Output of a DFT surrogate for real and hypothetical materials (not simulated directly)

MgZn2CdTe4 (I-42m, tetragonal), Cu_Zn center, optimal growth conditions for forming the defect by ML-r2SCAN+rVV10 with HSE06 band edges (remark: further charges may be stable) -> charge-state -1 formation energy (EF at the VB maximum) 1.25 eV
gallium(II) sulfide (P63/mmc, hexagonal), N_i center by ML-r2SCAN+rVV10, against HSE06's band edges -> trap depth of the deepest defect level, relative to the nearest band edge 0.86 eV